Estimates, from a fitted model

compound | ML-estimated elastic constant C44 [GPa]
cubic Nb2.91Cr0.09Sn0.92 (space group No. 223): 43.2
GdMn2W2O7: 53
Sb2Te2.7Se0.3: 24.2
MgRh2: 53
cubic NaBaF3 (space group No. 221): 29.5
Fe0.48Mn0.52 (space group Fm-3m): 149
Lu6TeO12: 91
rhombohedral NiMoO3 (space group No. 167): 66
HgCl0.2I0.8: 8.4
ErMgGa6Ni7: 56
Fe0.95Mn0.05: 119
Li2Co: 15.1
Ca4YbP3O5: 42.6
Sc0.15Gd0.85 (space group P63/mmc): 21.6
Ga0.98Fe0.02PO4 (space group I-4): 29.6
ScAg3F6: 11.3
EuSi6.04Bi0.05: 53
B3Mo: 232
cubic Ce2Pt2O7 (space group No. 227): 77
TlFe2YCu2O7: 46.7
cubic FeSi0.8C0.2 (space group No. 198): 127
H2Cu: 29.1
F: 1.66
Cu2.9492Al0.9088Pd0.0568Be0.0852: 82